HfB12 (110) [Fm-3m] on a Sr2TiO4 (001) [I4/mmm] substrate | ML-r2SCAN+rVV10 (remark: this method failed a lab check) | work per unit area to separate the interface into two free surfaces: 1.99 J m⁻²
bcc Ge, dilute limit of Ta doping | ML-r2SCAN | E_sol relative to the pure solute element: 1.26 eV
Cu (100)–GeS monolayer interface | ML-r2SCAN+rVV10 with HSE06 band edges (remark: this method failed a lab check) | Ec − EF at the interface: 0.87 eV
Nd2O15Pr4Ti3 in Cm, monoclinic | ML-r2SCAN | static dielectric constant κ: 43.9
BiMg2Na3O9 in P-1, triclinic | ML-r2SCAN | CBM effective mass: 0.89 m_0
ClPS5 in P1, triclinic | ML-r2SCAN+rVV10 | valence-band hole effective mass: 2.24 m_0
H5In8N7O2Zn in P-1, triclinic | ML-r2SCAN+rVV10 | valence-band hole effective mass: 2.06 m_0
As2Ga2Sr in P2/m, monoclinic, C_As center | ML-HSE06 (remark: further charges may be stable) | acceptor ionization energy (0/−1): 0.01 eV
Sn3Te4Tl in Cmmm, orthorhombic, V_Te⁰ center, Te-rich conditions | ML-r2SCAN+rVV10 | defect formation enthalpy ΔHf: 1.48 eV
Ag3F6Mn in P2_1/c, monoclinic | ML-r2SCAN+U+rVV10 (remark: without LO-TO splitting) | highest-frequency Γ mode without LO–TO splitting: 530 cm⁻¹
CoAl(110) on K-ended KMgF3(001) (cubic perovskite structure) | ML-r2SCAN+rVV10 with HSE06 band edges | Ec − EF at the interface: 5.24 eV
R-3m KDyS2(10-11) on Cmc21 ZrGeTe4(010) | ML-r2SCAN+rVV10 with HSE06 band edges (remark: 4f levels left out) | VBO (film relative to the substrate): -1.21 eV